A fitted model's guesses for real and hypothetical materials.

When β-Ga0.75Al1.25O3/β-Ga1.75In0.25O3 grown on β-Al0.25In0.25Ga1.5O3(010) is calculated with an ML model of a dielectric-dependent hybrid + SOC (remark: this method failed a lab check), the hole barrier from the first layer into the second is 0.0 eV.

When NaNbO3/Ba0.5Sr0.5Zr0.25Sn0.75O3 grown on LaScO3(001) is calculated with an ML model of a dielectric-dependent hybrid + SOC (remark: this method failed a lab check), the hole barrier from the first layer into the second is 0.7 eV.

When AgNbO3/AgTa0.25Sb0.75O3 on KTaO3(001) is calculated with an ML model of a dielectric-dependent hybrid + SOC (remark: this method failed a lab check), the hole barrier from the first layer into the second is 0.3 eV.

When Ca0.5Ba0.5HfO3/Sr0.5Ba0.5HfO3 grown on SrSnO3(001) is calculated with an ML model of a dielectric-dependent hybrid + SOC (remark: this method failed a lab check), the hole barrier from the first layer into the second is 0.0 eV.

We ran an ML model of a dielectric-dependent hybrid + SOC on PbSn0.75Zr0.25O3/Ca0.5Sr0.5ZrO3 grown on PrScO3(001) (remark: this method failed a lab check) and found that its hole barrier from the first layer into the second is 1.0 eV.

When NaTaO3/NaSbO3 grown on SrSn0.75Ti0.25O3(001) is calculated with an ML model of a dielectric-dependent hybrid + SOC (remark: this method failed a lab check), the hole barrier from the first layer into the second is 0.4 eV.

We ran an ML model of a dielectric-dependent hybrid + SOC on BaTi0.75Hf0.25O3/YInO3 grown on SrTiO3(001) (remark: this method failed a lab check) and found that its hole barrier from the first layer into the second is -0.1 eV.

When Y0.5La0.5ScO3/PbTiO3 grown on SrTiO3(001) is calculated with an ML model of a dielectric-dependent hybrid + SOC (remark: this method failed a lab check), the hole barrier from the first layer into the second is -1.1 eV.

We ran an ML model of a dielectric-dependent hybrid + SOC on SrGe0.75Ti0.25O3/BaZrO3 grown on KNbO3(001) (remark: this method failed a lab check) and found that its hole barrier from the first layer into the second is 0.5 eV.

We ran an ML model of a dielectric-dependent hybrid + SOC on BiGaO3/SrZrO3 grown on BaSn0.5Ti0.5O3(001) (remark: this method failed a lab check) and found that its hole barrier from the first layer into the second is 1.2 eV.

When Sr0.5Ca0.5Zr0.75Hf0.25O3/CaHfO3 grown on BiGa0.75Sc0.25O3(001) is calculated with an ML model of a dielectric-dependent hybrid + SOC (remark: this method failed a lab check), the hole barrier from the first layer into the second is -0.1 eV.

We ran an ML model of a dielectric-dependent hybrid + SOC on SrGeO3/Pb0.5Sr0.5HfO3 grown on PrScO3(001) (remark: this method failed a lab check) and found that its hole barrier from the first layer into the second is -0.7 eV.

We ran an ML model of a dielectric-dependent hybrid + SOC on AgNbO3/LaAl0.5Sc0.5O3 on KTaO3(001) (remark: this method failed a lab check) and found that its hole barrier from the first layer into the second is 0.9 eV.

When β-Al0.5In0.25Ga1.25O3/β-AlGaO3 grown on β-Al1.5In0.5O3(010) is calculated with an ML model of a dielectric-dependent hybrid + SOC (remark: this method failed a lab check), the hole barrier from the first layer into the second is 0.1 eV.

When Ba0.5Ca0.5Hf0.25Ti0.75O3/LaLu0.25Al0.75O3 grown on PrScO3(001) is calculated with an ML model of a dielectric-dependent hybrid + SOC (remark: this method failed a lab check), the hole barrier from the first layer into the second is -0.2 eV.

We ran an ML model of a dielectric-dependent hybrid + SOC on β-Ga1.75In0.25O3/β-Al0.75In0.5Ga0.75O3 grown on β-AlIn0.5Ga0.5O3(001) (remark: this method failed a lab check) and found that its hole barrier from the first layer into the second is -0.1 eV.